Estimated by a model fitted to DFT

A F atom at an interstitial site next to a K interstitial in 4H-SiC was studied in ML-predicted HSE06, where its binding energy (positive if they attract) (F_i(+1) + K_i(+1) → F_i–K_i(+2)) equals 0.12 eV.

The nearest-neighbour pair of one N atom in place of a host O atom and Lu substituting for Hf in monoclinic HfO2 was studied in estimated HSE06 (remark: shallow levels aren't counted), where its +3/+2 charge-state transition energy above the VBM equals 1.52 eV.